Surrogate-model predictions

Ag(100) (Fm-3m)/V$_2$C(110) (Pbcn)
functional: surrogate r²SCAN+rVV10
work of interfacial separation: 3 J m⁻²